Machine-learning estimates, not calculations

- β-Si3N4, Se in place of one N atom beside Se replacing a N atom: estimated HSE06 (remark: shallow levels aren't counted) +2/0 level relative to the VBM 3.93 eV
- 2H-MoS2, Cl interstitial as a nearest neighbour of Ti on the Mo sublattice: surrogate HSE06 (remark: shallow levels aren't counted) thermodynamic charge transition level (0/-1) from the valence band 0.23 eV
- rutile SnO2, Al_Sn-Ba_Sn complex: ML-predicted HSE06 (remark: shallow levels aren't counted) position of the 0/-1 level above the VBM 1.1 eV
- 4H-SiC, nearest-neighbor pair of an O_i interstitial and chlorine on the silicon site: ML-HSE06 (remark: shallow levels aren't counted) location of ε(+1/0) above the valence band edge 2.26 eV
- InGaZnO4 (P2/m), Hf_Ga-O_Zn complex, an ordered alloy: surrogate HSE06 (remark: shallow levels aren't counted) location of ε(+3/+2) above the valence band edge 0.74 eV
- zinc-blende GaP (F-43m), O occupying one P site in the first coordination shell of one As atom in place of a host Ga atom: ML-estimated HSE06 (remark: shallow levels aren't counted) position of the 0/-1 level above the VBM 1.67 eV
- monoclinic ZrO2, Zn on Zr's site next to interstitial H: ML-estimated HSE06 (remark: shallow levels aren't counted) ε(+1/-1) above the valence band maximum 0.98 eV
- α-quartz SiO2, nearest-neighbour configuration of the Hf_Si substitutional defect and the Zn-on-Si substitution: surrogate HSE06 (remark: shallow levels aren't counted) energy of the +1/0 transition above the valence band top 0.12 eV